| formula | symmetry | case | functional | remark | result |
|---|---|---|---|---|---|
| Hf on GaN(10-10) | - | - | ML-r2SCAN | - | interfacial energy γ -2.6 J/m2 |
| InAsP (P fraction 0.1875)/InAlAs (In fraction 0.3125) interface (substrate: InAs$_{0.25}$P$_{0.75}$(001)) | - | - | ML-HSE06 + spin-orbit coupling | this method failed a lab check | conduction band offset (In$_{0.3125}$Al$_{0.6875}$As relative to InAs$_{0.8125}$P$_{0.1875}$) 0.9 eV |
| YLu2Ru3O12 | R3m | - | ML-r²SCAN0 | - | static ε$_r$ 30 |
| monoclinic O$_4$PtV | P2/c, monoclinic | - | ML-HSE06, on the structure from r²SCAN+U | - | high-frequency dielectric constant 9 |
| Sb in contact with InGaAs$_2$(001) | - | - | ML-r2SCAN | - | interfacial energy γ 0.5 J/m2 |
| niobium | - | dilute Al solute | ML-r2SCAN | - | impurity solution energy relative to its pure element -0.7 eV |
| monoclinic AsIn$_3$Te$_3$ | Cm, monoclinic | point defect Vac$_{\mathrm{As}}$, in the growth that favours it most | ML-r²SCAN with HSE06 band edges | further charges may be stable | formation energy with the Fermi level at midgap 1.7 eV |
| CsGaTe4Se | Pc | - | ML-r²SCAN+rVV10 | - | effective mass of holes 0.8 m₀ |
| orthorhombic Ag$_3$Au$_2$Hg$_2$Na$_2$S$_{14}$Tl$_5$ | C222, orthorhombic | neutral point defect Vac$_{\mathrm{Tl}}$, Tl-rich | ML-r2SCAN | - | energy of formation 1.8 eV |
| ScSe in contact with β-Ga$_2$O$_3$(001) | - | - | ML-r2SCAN | - | interfacial energy γ -3.0 J/m2 |
| C12H8N4O9 | P-1 | - | ML-r2SCAN | without LO-TO splitting | highest-frequency Γ mode without LO–TO splitting 3274 cm⁻¹ |
| amorphous Ti0.7Mg0.3O1.7 on monolayer MoS2 | - | - | ML-r²SCAN with hybrid band edges | a learned potential made the glass; this method failed a lab check | conduction-edge offset (Ti$_{0.7}$Mg$_{0.3}$O$_{1.7}$ relative to MoS$_2$) 1.2 eV |
| InGaP (In fraction 0.5625)/MgSSe (Se fraction 0.9375) interface (substrate: GaAs(001)) | - | - | ML-HSE06 + spin-orbit coupling | this method failed a lab check | conduction band offset (MgS$_{0.0625}$Se$_{0.9375}$ relative to In$_{0.5625}$Ga$_{0.4375}$P) 0.3 eV |
| InAs/Al0.5Ga0.5As0.375Sb0.625 on InP(110) | - | - | ML-HSE06 + spin-orbit coupling | this method failed a lab check | conduction band offset (Al$_{0.5}$Ga$_{0.5}$As$_{0.375}$Sb$_{0.625}$ relative to InAs) 1.0 eV |
| β-Al$_{1.25}$In$_{0.5}$Ga$_{0.25}$O$_3$/β-(Al$_{0.75}$Ga$_{0.25}$)$_2$O$_3$ interface (substrate: β-Ga$_2$O$_3$(001)) | - | - | an ML model of a dielectric-dependent hybrid + spin-orbit coupling | this method failed a lab check | valence band offset (β-Al$_{1.25}$In$_{0.5}$Ga$_{0.25}$O$_3$ relative to β-Al$_{1.5}$Ga$_{0.5}$O$_3$) 0.2 eV |
| tetragonal Ba$_2$N$_2$Zn | I4/mmm, tetragonal | point defect Li$_{\mathrm{Zn}}$ | ML-r²SCAN with HSE06 band edges | further charges may be stable | (0/-) charge transition level above the VBM 0.2 eV |